Estimates, from a fitted model

Here we consider Ce3Zn5, which has an ML-estimated melting temperature T_m of 1141 K.
Here we consider YCoSe3, which has an ML-estimated melting temperature T_m of 1180 K.